Surrogate-model predictions

ML-estimated HSE06 gives the first-neighbour pair formed by the Cd_In substitutional defect and Ag at a site normally held by In in crystalline InGaZnO4, with Ga and Zn ordered in rows a binding energy with pair and constituents neutral of 0.43 eV. surrogate HSE06 gives substitutional Sc on the La site paired with Zr at a site normally held by La at nearest-neighbour distance in hexagonal La2O3 a fixed-charge binding energy for Sc_La(0) + Zr_La(-1) → Sc_La–Zr_La(-1) of 0.25 eV.